# Properties predicted by machine learning

| compound | symmetry | theory | onset of direct absorption at 10 per μm [eV] |
|---|---|---|---|
| Cl3 Ga1 Rb1 | P2_1/c, No. 14 | ML-r2SCAN+rVV10 shifted to the HSE06 gap | 5.38 |
| CdSO4·H2O | P21/c | ML-r2SCAN shifted to the HSE06 gap + spin-orbit coupling | 7.06 |
| Li1 Rh1 Sb1 Sc1 | F-43m, No. 216 | ML-r2SCAN shifted to the HSE06 gap | 1.87 |
| C6Tl4FN3O4 | P21 | ML-r2SCAN+rVV10 shifted to the HSE06 gap | 4.05 |
| C4H6F4Li2Fr2O11S4 | P-1, No. 2 | ML-r2SCAN+rVV10 shifted to the HSE06 gap | 8.45 |
| K3 O6 Sb1 Zn2 | C2/m, No. 12 | ML-r2SCAN shifted to the HSE06 gap | 5.36 |
| CuAlCOBr4 | P2/m | ML-r2SCAN+rVV10 shifted to the HSE06 gap | 5.05 |
| GdHTe | P-6m2 | ML-r2SCAN shifted to the HSE06 gap | 2.67 |